A fitted model's guesses (not calculations).

We ran ML-r2SCAN+rVV10 on Lu3RhS6 in Fdd2 (at 300 K) and found that its lattice thermal conductivity κ_l in the absence of isotopic disorder is 3.7 W m⁻¹ K⁻¹.

We ran ML-r2SCAN on cubic LaRh2In in Fm-3m, no. 225 and found that its predicted band-gap energy is 0.00 eV.

We ran ML-r2SCAN+rVV10 on the gold(111) [Fm-3m]/aluminum fluoride (0001) [R-3c] interface (remark: this method failed a lab check) and found that its ideal work of separation is 0.26 J/m^2.

When In0.0625Al0.4375Ga0.5Sb/In0.375Al0.25Ga0.375As on InP(001) is calculated with ML-HSE06+SOC (remark: this method failed a lab check), the VBM of In0.0625Al0.4375Ga0.5Sb relative to In0.375Al0.25Ga0.375As is 0.81 eV.

When the (112) facet of tetragonal ordered YIn0.5Ga3.5 in P-4m2, no. 115 is calculated with ML-r2SCAN, the vacuum work function is 4.11 eV.

When cadmium sulfide (100) [F-43m] with a molybdenum(110) [Im-3m] overlayer is calculated with ML-r2SCAN+rVV10 with HSE06 band edges (remark: this method failed a lab check), the Schottky barrier height for electrons is 0.60 eV.

When MgRh2Se4 in Fd-3m (temperature: 300) is calculated with ML-r2SCAN+rVV10, the Tr(κ_L)/3 of the isotopically pure material at 300 K (BTE, r2SCAN functional) is 14.6 W m⁻¹ K⁻¹.

When Sr and Ti on each other's sites in SrTiO3 in Pnma (charge: 0) is calculated with ML-r2SCAN, the formation energy of a pair of neighbouring anti-site defects is 5.72 eV.

We ran ML-r2SCAN on the (001) surface of Bi2AsF3 in P-4m2 and found that its ionisation energy is 5.05 eV.

We ran ML-r2SCAN on amorphous GeTeS (atomic ratio Ge:Te:S = 12:22:66) (remark: a learned potential made the glass) and found that its static relative permittivity ε_r is 10.0.

When triclinic MnAlVCuBO8 in P-1, no. 2 is calculated with ML-r2SCAN, the shear modulus G is 75 GPa.

We ran ML-HSE06 on the (101) facet of scheelite-type calcium selenate (from the bulk band edges) and found that its ionisation energy is 7.67 eV.

When PdZn on H-terminated diamond(001) is calculated with ML-r2SCAN with HSE06 band edges (remark: this method failed a lab check), the Schottky barrier height for electrons is 4.91 eV.

We ran ML-HSE06 on cubic Al4Cr9SnSe20 in F-43m, no. 216 and found that its predicted band-gap energy is 0.00 eV.

We ran ML-r2SCAN on Y dissolved in Cu at 750 K and found that its free energy of grain boundary segregation is -1.42 eV.

We ran ML-r2SCAN on tetragonal Sr4In3Ni2Sn4 in I4mm, no. 107 and found that its ħω_p is 2.98 eV.

When Hf5Si3 on GaN(0001) is calculated with ML-r2SCAN with HSE06 band edges (remark: this method failed a lab check), the Schottky barrier height for electrons is 0.33 eV.

When the (310) surface of Mg5Ir in C2/m is calculated with ML-r2SCAN, the surface energy γ is 0.91 J/m^2.

We ran ML-r2SCAN+rVV10 on Al(001) on RuB2(210) (ruthenium diboride structure) (remark: this method failed a lab check) and found that its ideal work of separation is 2.87 J/m^2.

When the (100) facet of orthorhombic TaMnNb2Al2V2Si in Cmmm, no. 65 is calculated with ML-r2SCAN, the vacuum work function is 4.42 eV.

We ran ML-r2SCAN with HSE06 band edges on the AlGaN2(000-1)–TiGa3 interface (remark: this method failed a lab check) and found that its Schottky barrier height for electrons is 1.33 eV.

We ran ML-r2SCAN on tetragonal CrNi in P4/mmm, no. 123 and found that its compression modulus is 156 GPa.

When the (0001) surface of ZrMo3C4 in R-3m is calculated with ML-r2SCAN, the surface energy γ is 3.28 J/m^2.

We ran ML-r2SCAN+U on Mn9Fe2Hg2Br24 in C2/c and found that its electron effective mass m* is 3.2 m₀.